Surrogate-model predictions

- Pm-3m ScF3(110) on P-3m1 La2O3(01-11): surrogate r²SCAN+rVV10 interface separation energy 1.18 J/m²
- hexagonal Hf3Al3C5(0001) covered by fluorite-type NiSi2(111): surrogate r²SCAN+rVV10 interface separation energy 2.7 J/m²
- Pt3Sn(111) on top of RuO2(101): surrogate r²SCAN+rVV10 (remark: this method has passed no lab check, and failed one on pairs that react) work of interfacial separation per unit area 1.73 J/m²
- rhombohedral CdCN2(01-12) covered by rock-salt HgPo(110): surrogate r²SCAN+rVV10 (remark: this method failed a lab check: work of separation) interface separation energy 0.49 J/m²
- Pm-3m CsPbBr3(100) on P4/nmm NdOBr(001): surrogate r²SCAN+rVV10 interface separation energy 0.33 J/m²
- tetragonal Nb5Te4(100) covered by cubic HoTl(110): surrogate r²SCAN+rVV10 interface separation energy 1.06 J/m²
- P-3m1 Mg3Sb2(0001) on P-6m2 InSe(0001): surrogate r²SCAN+rVV10 interface separation energy 0.32 J/m²
- I4/mmm Rb2CaH4(001) on F-43m GaSb(110): surrogate r²SCAN+rVV10 interface separation energy 0.27 J/m²